ML-HSE06 with spin-orbit coupling where it matters, averaged at 300 K gives Nd2Sn2O7 (space group #36) (carriers: holes) an average hole effective mass (HSE06) of 3.5 m_e.
ML-DFT (r2SCAN) gives BaAg2BeF6 (space group #14) (remark: without LO-TO splitting) a highest Γ-point phonon frequency of 736 cm-1.
ML-DFT (r2SCAN) gives the (10-10) surface of Hf6ZrTi3O2 (space group P6/mmm) a surface formation energy of 2.02 J m⁻².
ML-r2SCAN with HSE06 band edges predicts that a N antisite on the C site in LiSCN (space group #154) (remark: further charges may be stable) has a (+/0) level relative to the valence band maximum of 1.59 eV.
ML-r2SCAN+rVV10 predicts that RbAtCl4 (space group #140) has a predicted E_gap of 2.63 eV.
ML-r2SCAN with HSE06 band edges predicts that a Ti5Si3/α-Ga2O3(0001) Schottky contact (remark: this method failed a lab check) has a Schottky barrier height for electrons of 0.02 eV.
ML-r2SCAN with HSE06 band edges predicts that a HfSn/ZnO(10-10) Schottky contact (remark: this method failed a lab check) has a Schottky barrier height for electrons of -0.35 eV.
ML-r2SCAN+rVV10 gives Pmc21 ScAlN2(010) [wurtzite (10-10)] on I4/mcm KN3(001) (remark: this method failed a lab check) an ideal work of separation of 0.98 J m⁻².